Machine-learning estimates, not calculations

- Ag(111) on top of antifluorite-type Na₂O(111): ML-estimated r2SCAN+rVV10 (remark: this method failed a lab check: a work of adhesion's change between two substrates) work of separation 0.55 J/m²
- monoclinic MoO₂(100) on tetragonal Sr₄As₂O(101): ML-estimated r2SCAN+rVV10 (remark: this method failed a lab check: work of separation) work of separation 1.48 J/m²
- cubic CoSi₂(110) on double perovskite Ca₃WO₆(001): ML-estimated r2SCAN+rVV10 (remark: this method failed a lab check: work of separation) work of separation 1.48 J/m²
- cubic ZnSe₂(110) on tetragonal CdSnAs₂(110): ML-estimated r2SCAN+rVV10 work of separation 0.74 J/m²
- A15 Cr₃Si(100) on bcc Ta(100): ML-estimated r2SCAN+rVV10 work of separation 4.93 J/m²
- rhombohedral Sb(0001) on cubic LiZn(111): ML-estimated r2SCAN+rVV10 work of separation 1.03 J/m²
- orthorhombic Pd₂B(101) on fcc Cu(110): ML-estimated r2SCAN+rVV10 work of separation 3.1 J/m²
- Sr(001) on TiSi(110) (FeB structure): ML-estimated r2SCAN+rVV10 (remark: this method has passed no lab check, and failed one on pairs that react) work of separation 1.53 J/m²
- Pm-3m LaCd(110) on Pnma SrRuO3(010): ML-estimated r2SCAN+rVV10 work of separation 3.45 J/m²
- fcc Au(110) on cubic La(100): ML-estimated r2SCAN+rVV10 work of separation 3.49 J/m²
- Ni(111) on top of TaN-terminated ε-Fe2N-type Ta₂N(112̄1): ML-estimated r2SCAN+rVV10 (remark: this method has passed no lab check, and failed one on pairs that react) work of separation 4.48 J/m²
- α-Pt₂Si(100) on rhombohedral NaNO₃(112̄0): ML-estimated r2SCAN+rVV10 (remark: this method failed a lab check: work of separation) work of separation 0.5 J/m²
- tetragonal MnGa(001) on orthorhombic PdGe(011): ML-estimated r2SCAN+rVV10 work of separation 2.67 J/m²
- Fddd TiSi2(001) on P4/nmm PbClF(001): ML-estimated r2SCAN+rVV10 (remark: this method failed a lab check: work of separation) work of separation 0.73 J/m²
- R3m NiS(11-20) on Cmcm Nb2B3(010): ML-estimated r2SCAN+rVV10 work of separation 3.31 J/m²
- tetragonal TiAl₃(001) on hexagonal ZrB₂(0001): ML-estimated r2SCAN+rVV10 work of separation 5.43 J/m²